Estimates, from a fitted model

# ML-estimated elastic constant C33 [GPa]
Zr0.93Ti0.07O2 | 287
GdNdO3 | 252
Cu8.5Au1.5Sn3 | 181
TiGa1.87Cu0.1 | 198
La2Al3Si6N13 | 325
Mn2.25Fe0.75Ge | 218
Mg0.9Mn0.1O2H2 | 54
LaPPd | 138
CoMoF6 | 78
BIr2 | 463
SiPd8 | 214
V2W6.99Pr0.01 | 479
DyRu3Mo | 312
TaC2 | 743
DyCo2B2C | 316
RhF7 | 24.9